# Approximate values from a learned model for real and hypothetical materials

Formula  Symmetry  Method  Remark  Result
amorphous 58.8SiO$_{2}$-27.8MgO-7Ta$_{2}$O$_{5}$-6.4TiO$_{2}$ (mol%)  -  ML-DFT (r2SCAN)  a learned potential made the glass  predicted E$_{gap}$ (incl. tail states) 3.42 eV
RbCdBr3  P63/mmc  ML-r2SCAN+U+rVV10  -  G 7.3 GPa
tetragonal Mn-Pd-Fe compound MnPd$_{5}$Fe$_{4}$  P4/mmm, No. 123  ML-DFT (r2SCAN)  -  formation enthalpy -0.18 eV atom⁻¹
Zr2SiC  P-4m2  ML-PBEsol + spin-orbit coupling  -  bulk resistivity at room temperature 25.7 micro-ohm cm